Sc2S3 [Fddd], neutral Sc vacancy, Sc-rich by ML-DFT (r2SCAN) -> defect formation enthalpy ΔHf 8.36 eV